Crystal & Symmetry & Case & Functional & Remark & Result \\
\hline
ZrPdP & Pmmn & (102) surface & ML-r2SCAN & - & CH$_3$ adsorption energy using the regularized-restored SCAN (r²SCAN) functional 0.0 eV \\
interface of In$_{0.5625}$Ga$_{0.4375}$P with AlAs$_{0.1875}$P$_{0.8125}$ (substrate: GaAs(001)) & - & - & ML-HSE06 with spin–orbit coupling & this method failed a lab check & conduction-band edge of AlAs$_{0.1875}$P$_{0.8125}$ above that of In$_{0.5625}$Ga$_{0.4375}$P -0.3 eV \\
PdAs$_2$ contact to α-Ga$_2$O$_3$(0001) & - & - & ML-r2SCAN with HSE06 band edges & this method failed a lab check & barrier height Φ$_{Bn}$ 2.0 eV \\
(101) Al$_4$As$_3$O$_{21}$Sb$_3$ surface & I4$_1$/a, tetragonal & - & ML-r2SCAN+U & - & ionisation energy 7.5 eV \\